Hf3InSe2 (Cmcm), (010) surface by ML-DFT (PBEsol) => work function φ 3.86 eV
Sr3Y3Tl2Ag3S10 (P-1, triclinic) by ML-r²SCAN+rVV10 => m_e* 0.83 m_0